| formula | symmetry | system | theory | remark | ionization potential (IP) [eV] |
|---|---|---|---|---|---|
| ZnVO3 | Cmcm | (010) surface plane, from the bulk band edges | ML-HSE06 | - | 7.80 |
| PaGeV2O8 | Cmm2 | (010) surface plane, from the bulk band edges | ML-r2SCAN+U | - | 5.96 |
| Ca11BiSb9 | Iba2 | (100) surface plane, from the bulk band edges | ML-r2SCAN+rVV10 | - | 3.96 |
| Nb2SiO7 | F222 | (100) surface plane, from the bulk band edges | ML-HSE06 | - | 9.04 |
| LaNbF7 | C2/m | (001) surface plane, from the bulk band edges | ML-HSE06 | - | 6.41 |
| Ca2BaSi2O7 | P-421m | (100) surface plane, from the bulk band edges | ML-HSE06 | - | 7.53 |
| NaNd3GeS7 | P63 | (10-10) surface plane, from the bulk band edges | ML-r2SCAN | 4f levels left out | 5.13 |
| Al2SiGeO7 | Fdd2 | (100) surface, from the bulk band edges | ML-HSE06 | - | 9.64 |
| CuAsO4 | I-4 | (101) surface plane, from the bulk band edges | ML-HSE06 | - | 9.37 |
| NiMoSeF2 | R3m | (10-11) surface plane, from the bulk band edges | ML-HSE06 | - | 5.93 |
| Cs2KTa(O2)4 | I-42m | (110) surface plane, from the bulk band edges | ML-HSE06 | - | 5.26 |
| Na6Ca3BiSe3I21 | P212121 | (011) surface plane, from the bulk band edges | ML-r2SCAN+rVV10 | - | 6.29 |
| Ba5CaSe6 | C2/m | (10-1) surface plane, from the bulk band edges | ML-r2SCAN+rVV10 | - | 4.61 |
| Cu2Nb2O7 | P21 | (10-1) surface plane, from the bulk band edges | ML-r2SCAN | - | 6.81 |
| As2S3 | C2/c | (010) surface plane, from the bulk band edges | ML-HSE06 | - | 6.15 |
| ordered Zr0.25Ti0.75O2 | P321 | (11-21) surface plane, from the bulk band edges | ML-r2SCAN | - | 7.54 |